Machine-learning estimates, not calculations

Compound; Space group; System; Theory; Remark; Result
monoclinic HfO2; P2_1/c; carbon substitutional on oxygen neighboring a sodium interstitial; estimated HSE06 hybrid DFT; -; E_b ((C_O–Na_i)× formed from C_O′ + Na_i•, > 0 is attractive) 0.61 eV
wurtzite AlN; P63mc; Mn on Al's site next to Nb on Al's site; ML-predicted HSE06 hybrid DFT; -; E_b ((Mn_Al–Nb_Al)′′ formed from Mn_Al′ + Nb_Al′, > 0 is attractive) 0.23 eV
zircon-type ZrSiO4; -; vacancy-assisted diffusion of substitutional carbon on oxygen sites, q = -2; ML-estimated HSE06 hybrid DFT; -; migration barrier 3.97 eV
cubic InP; F-43m; calcium substitutional on indium neighboring a magnesium substitutional on indium; ML-HSE06 hybrid DFT; shallow levels aren't counted; (-2/-1) double acceptor level above the valence band 0.3 eV